Machine-learning estimates, not calculations

{"compound": "monoclinic ZrO2", "space_group": "P21/c", "system": "Al on Zr's site next to Se on O's site", "method": "ML-HSE06 hybrid DFT", "complex binding energy for neutral pair from neutral constituents (energy released on pairing) [eV]": 2.14}